These calculated values have been blurred a little, so none is exact.

Modelling the Sr(Hf)–N(O) complex in m-hafnium oxide with approximate r2SCAN, one finds that the lowest calculated energy vs. the NN pair (charge -3, separation 4.36 Å) is about -0.42 eV.
Note on the Ge(In)–F(O) complex in bixbyite indium oxide (Ia-3): lowest calculated energy vs. the NN pair (charge +2, separation 4.3 Å) with approximate r2SCAN is about 0.3 eV.
As for the Ge(C)–Ge(C) complex in diamond (carbon), the lowest calculated energy vs. the NN pair (charge 0, separation 3.56 Å) with approximate r2SCAN comes out at about -2.80 eV.
Within approximate r2SCAN, the lowest calculated energy vs. the NN pair (charge +2, separation 3.82 Å) for the F(O)–F(O) complex in rutile germanium dioxide comes to about 0.7 eV.
Result for the C(Ge)–Al(Ge) complex in α-germanium, approximate r2SCAN level, lowest calculated energy vs. the NN pair (charge -1, separation 4.01 Å): 0.5 eV.
For the V(O)–V(Hf) complex in monoclinic hafnium oxide (P21/c), approximate r2SCAN gives the lowest calculated energy vs. the NN pair (charge -2, separation 4.87 Å) as about 1.8 eV.
System: the Si(Sc)–N(O) complex in bixbyite scandium oxide; functional: approximate r2SCAN; lowest calculated energy vs. the NN pair (charge 0, separation 4.8 Å): about 0.91 eV.
Within the approximate r2SCAN approximation, the lowest calculated energy vs. the NN pair (charge +2, separation 4.55 Å) for the Sn(In)–F(O) complex in c-indium oxide takes the value -0.28 eV.
If you need the lowest calculated energy vs. the NN pair (charge -1, separation 4.87 Å) for the Sr(Hf)–F(O) complex in monoclinic hafnium oxide, approximate r2SCAN gives about 0.62 eV.
Q: What is the approximate r2SCAN lowest calculated energy vs. the NN pair (charge +1, separation 4.03 Å) for the W(In)–C(O) complex in bixbyite indium oxide (Ia-3) (remark: a level of C_O–W_In may be missing)? A: about 1.95 eV.
